Predictions of a model fitted to DFT for known or invented materials (not simulated directly)

ML-HSE06 + SOC gives Ge/Si0.40625Ge0.59375 grown on Si0.25Ge0.75(110) (remark: this method failed a lab check) a valence band offset of the first layer with respect to the second layer of 0.38 eV.

ML-HSE06 + SOC predicts that In0.1875Ga0.8125As/In0.5625Ga0.4375P grown on ZnSe0.9375Te0.0625(110) (remark: this method failed a lab check) has a valence band offset of the first layer with respect to the second layer of 0.52 eV.

ML-HSE06 + SOC predicts that In0.5Ga0.5As/AlAs0.5Sb0.5 grown on In0.486Ga0.514As(110) (remark: this method failed a lab check) has a valence band offset of the first layer with respect to the second layer of 0.01 eV.

ML-HSE06 + SOC gives In0.25Ga0.75As0.25P0.75/MgS0.8125Se0.1875 grown on MgS0.25Se0.75(001) (remark: this method failed a lab check) a valence band offset of the first layer with respect to the second layer of 1.96 eV.

ML-HSE06 + SOC predicts that GaAs/Zn0.25Cd0.125Mg0.625Se grown on In0.125Al0.875As(001) (remark: this method failed a lab check) has a valence band offset of the first layer with respect to the second layer of 1.43 eV.

ML-HSE06 + SOC gives MgS0.6875Se0.3125/Al0.25Ga0.75As0.625Sb0.375 on GaAs(110) (remark: this method failed a lab check) a valence band offset of the first layer with respect to the second layer of -2.49 eV.

ML-HSE06 + SOC predicts that GaAs0.0625Sb0.9375/GaAs grown on GaAs(001) (remark: this method failed a lab check) has a valence band offset of the first layer with respect to the second layer of 1.10 eV.

ML-HSE06 + SOC predicts that In0.25Al0.75Sb/In0.5Al0.5As grown on InAs(110) (remark: this method failed a lab check) has a valence band offset of the first layer with respect to the second layer of 0.61 eV.